ScInTeSe (R3m), interstitial Te, in the growth that favours it most; ML-r2SCAN+rVV10 with HSE06 band edges (remark: further charges may be stable); formation energy with Fermi level in mid gap: 1.44 eV